Rough figures, taken from calculations and perturbed at random

- NiSi in Pnma, Zr migration by the vacancy mechanism, orthorhombic, on Ni's site, paired with a vacancy of Ni: approximate r²SCAN migration energy (E_m) parallel to [0 1 0] 2.59 eV
- ordered In0.5Ga0.5As in P-4m2, tetragonal, interstitial H (H_i) diffusion, ordered zinc-blende, q = +1: approximate HSE06 migration energy (E_m) parallel to [0 1 0] 0.51 eV
- zinc telluride (ZnTe) in F-43m, cubic, interstitial H (H_i) diffusion, zinc-blende, q = +1: approximate HSE06 migration barrier in all three dimensions 0.7 eV
- gallium antimonide (GaSb) in F-43m, cubic, interstitial Cl (Cl_i) diffusion, zinc-blende, q = -1: approximate HSE06 migration barrier in all three dimensions 0.54 eV